To the reader: each result here is what a machine-learned model estimates the named functional would give, not a calculation or measurement. Some random noise has been added.

When the N-on-Si substitution at the plane of contact between WSi2 and SiGe(001) (remark: an idealized interface) is treated with surrogate r2SCAN, the interface segregation energy (referenced to the dopant inside the semiconductor, negative if the best interface site attracts it) is -1.6 eV.
If you need the segregation energy (negative when the best interface site is more stable than a site inside the semiconductor) for the C_Si substitutional defect at the boundary between Si(110) and a film of ScGe (CrB type) (remark: an idealized interface), surrogate r2SCAN gives -1.3 eV.
For Al at an interstitial site sitting between the Sc3Si5 (AlB2 type with ordered vacancies) film and the SiGe(001) surface (remark: an idealized interface), we find the surrogate r2SCAN segregation energy (dopant energy at the best interface site minus that inside the semiconductor) to be -2.1 eV.
Checked the surrogate r2SCAN segregation energy per dopant atom for substitutional As placed at the Y5Ge3 (Mn5Si3 type)-on-Si(001) interface (remark: an idealized interface) and got -1.3 eV.
Within the surrogate r2SCAN approximation, the segregation energy (minimum dopant energy over interface sites minus its energy within the semiconductor) for Sb at a site normally held by Si sitting between the V3Ge (relaxed from COD 1538974) film and the SiGe(001) surface (remark: an idealized interface) takes the value -1.30 eV.
Evaluating the best-site segregation energy for an interstitial Co atom in the interfacial region of amorphous ScTaO4/Si(001) (remark: an idealized interface; a learned potential made the glass) with surrogate r2SCAN gives about -0.2 eV.
Within surrogate r2SCAN, the segregation energy (dopant energy at the best interface site minus that inside the semiconductor) for an extra Mo atom between lattice sites at the plane of contact between Nb3In and Si(111) (remark: an idealized interface) comes to -2.6 eV.
